Approximate values: calculated results with some random noise added.

Approximate r2SCAN meta-GGA predicts the ε(0/−) − E_v for interstitial C next to interstitial H in C (Fd-3m) to be 3.3 eV.
Next is the junction between Al₀.₇₅Ga₀.₂₅Sb and InAs₀.₃₇₅Sb₀.₆₂₅, pseudomorphic on In₀.₃₁₂₅Al₀.₆₈₇₅Sb(001) (remark: a layer has next to no gap), where approximate HSE06 + SOC puts the conduction band lineup (InAs₀.₃₇₅Sb₀.₆₂₅ measured from Al₀.₇₅Ga₀.₂₅Sb) at -0.84 eV.
Next is the Ga-doped a-Ti₀.₃₃(Si,Ge)0.67/Si₀.₅Ge₀.₅ contact (sample 3, dopant on Ge site 4 of the film, next to 3 Ti, 2 Ge and 2 Si), where approximate HSE06 + SOC puts the change in electron barrier height (ΔΦ_B,n) at 0.2 eV.
Based on approximate PBE0, the binding energy for Zr_In• + V_In′′′ → (Zr_In–V_In)′′ (positive if bound) for a Zr_In-V_In pair in cubic indium(III) oxide is estimated at about 1.33 eV.
In the case of 1L-BiTeI/1L-Cu₂WS₄, the conduction band lineup (BiTeI measured from Cu₂WS₄) from approximate r²SCAN+rVV10 with HSE06 band edges is about -1.11 eV.
For a system consisting of interstitial titanium (Tiᵢ) diffusion in zinc blende gallium(III) arsenide (1+ charge state, unpaired electrons: 3), the approximate r2SCAN meta-GGA migration barrier in all three dimensions is 1.55 eV.
Applied to a C_S-F_S pair in 2H-molybdenum disulphide (P6₃/mmc, #194) (remark: at or just beyond a band edge in HSE06), approximate HSE06 hybrid DFT gives the E_c − ε(+/0) as about 1.2 eV.
Method: approximate HSE06 hybrid DFT; property: binding energy for neutral defects (positive if bound); structure: C on Si's site next to Sn on Si's site in α-quartz SiO2 (P3221); value: about 0.16 eV.
Approximate r²SCAN+rVV10 with HSE06 band edges puts the conduction band lineup (InS measured from V₂O₅) for InS(101) (Pnnm) deposited on V₂O₅(001) (P2₁/m) at about 1.45 eV.
The approximate r²SCAN (Ansatz, on VASP's structure) result for the E_seg relative to the bulk of the In-doped a-Ti₀.₃₃Si₀.₆₇/Si contact (sample 2, dopant on Si site 1 in plane 3, with 4 Si neighbors) is -0.6 eV.
For the In-doped a-Ti₀.₅₀Si₀.₅₀/Si contact (sample 7, dopant on Si site 3 in plane 3, with 4 Si neighbors), approximate HSE06 + SOC gives the E_seg relative to the bulk as about -1.30 eV.
For reference, the approximate r2SCAN meta-GGA interface segregation energy with respect to a bulk-like site in InP for the C-on-As or C-on-P substitutional defect at the interface of In₀.₅Ga₀.₅As on (001) InP (impurity sheet density 0.72×10¹⁴ cm⁻²) is about -0.2 eV.
For Hf₃Al/a-HfSiO₄ (remark: a learned potential made the glass), approximate r2SCAN meta-GGA gives the unrelaxed work of separation as 2.30 J m⁻².
